Predictions of a model fitted to DFT (not calculations):

| crystal | space group | system | method | remark | result |
|---|---|---|---|---|---|
| ThScCu₄ | F4̄3m | - | ML-DFT-r2SCAN | - | predicted E_g 0.00 eV |
| Hf₂Ga₃/Ge (001) Schottky junction | - | - | ML-r2SCAN with HSE06 band edges | this method failed a lab check | Schottky barrier Φ_n 0.48 eV |
| CdSi2Ge6Bi7Te20 | C2 | - | ML-DFT-r2SCAN | - | predicted E_g 0.00 eV |
| Y₂Rh₃Ir₃B₄ | P2/m | - | ML-DFT-r2SCAN | - | predicted E_g 0.00 eV |
| scandium fluoride | Pm3̄m | titanium dopant on a scandium site | ML-r2SCAN with HSE06 band edges | further charges may be stable | trap level E_t − E_v (0/+1) 5.64 eV |
| (110) zinc selenide surface | P4₃32 | from the bulk band edges | ML-DFT-HSE06 | - | E_vac − E_VBM 6.32 eV |
| a-Zr₀.₆₄Te₀.₃₆O₁.₅₅₆N₀.₂₉₆ | - | - | ML-r2SCAN+rVV10 | a learned potential made the glass | dens. 5.47 g/cm³ |
| gallium(III) telluride | Cc | vacancy on the tellurium sublattice, defect formation energy minimized over growth conditions | ML-r2SCAN+rVV10 with HSE06 band edges | further charges may be stable | defect formation energy with E_F halfway between the VBM and CBM 1.28 eV |
| ZrCu2Ni2GeO8 | P-1 | - | ML-r2SCAN+U and HSE06 | - | ion-clamped dielectric constant 4.43 |
| Ni₅PtZn₂ | I4/mmm | neutral vacancy on the nickel sublattice, Ni-rich chemical potentials | ML-DFT-r2SCAN | - | defect formation energy 1.10 eV |
| V₃AlBi | I4/mmm | - | ML-r2SCAN+rVV10 | - | ΔE_f -0.09 eV per atom |
| Zr/InAlP₂ (001) Schottky junction | - | - | ML-DFT-r2SCAN | - | interfacial energy σ -1.80 J/m^2 |
| indium fluoride | Cmcm | vacancy on the fluorine sublattice | ML-DD-RSH-CAM | further charges may be stable | trap level E_t − E_v (-1/0) 8.55 eV |
| VSb₅OsRu | I422 | - | ML-DFT-r2SCAN | - | modulus of elasticity in shear 78 GPa |
| tetragonal CuAlS₂ (101) grown on tetragonal Sr₄P₂O (001) | - | - | ML-r2SCAN+rVV10 | this method failed a lab check | W_sep 0.96 J/m^2 |
| amorphous 32.5Ta₂O₅·41.1GeO₂·26.5TiO₂ | - | - | an ML model of a learned potential | - | dens. 5.18 g/cm³ |
| SrGeOS | Pbcm | - | ML-r2SCAN, quasi-harmonic to first order | - | mean linear thermal expansion coefficient at 300 K from r2SCAN 13.7 ppm/K |
| YBiO₃ | R3c | nitrogen dopant on an oxygen site | ML-r2SCAN with HSE06 band edges | further charges may be stable | trap level E_t − E_v (0/+1) 1.16 eV |
| amorphous Y55Si33Ti7Al5 oxide | - | - | ML-DFT-r2SCAN | a learned potential made the glass | ΔE_f -3.45 eV per atom |
| amorphous 68.4SiO₂·23.7La₂O₃·7.9Sc₂O₃ | - | - | ML-DFT-HSE06 | a learned potential made the glass | predicted band gap E_g including band-tail states 5.76 eV |
| Sr₂Rh₂Ge | Fdd2 | - | ML-DFT-r2SCAN | - | compression modulus 71 GPa |
| P4/nmm TmOI(001) on P-62m Pd2Ge(11-21) | - | - | ML-r2SCAN+rVV10 | this method failed a lab check | W_sep 0.43 J/m^2 |
| amorphous 31.5Al₂O₃·26La₂O₃·34.6HfO₂·7.9ZrO₂ | - | - | ML-DFT-r2SCAN | a learned potential made the glass | ε(0) 17.4 |
| thallium(III) fluoride | Immm | - | ML-DFT-r2SCAN | without LO-TO splitting | maximum zone-center phonon frequency (no LO-TO splitting) 488 cm-1 |